Machine-learning estimates, not calculations

monoclinic ZrO2, nearest-neighbour pair of substitutional Sn on the Zr site and the Si-on-Zr substitution
functional: ML-predicted HSE06
remark: shallow levels aren't counted
transition level below conduction band (+1/0): 4.45 eV

polar orthorhombic HfO2, C substituting for O in the first coordination shell of the Mn-on-Hf substitution
functional: ML-estimated HSE06
binding energy associated with C_O(+6) + Mn_Hf(0) → C_O–Mn_Hf(+6): 0.77 eV

3C-SiC (F-43m), nearest-neighbor pair of a H_i interstitial and Ag at a C site
functional: ML-predicted HSE06
remark: shallow levels aren't counted
+1/0 charge-state transition energy above the VBM: 0.71 eV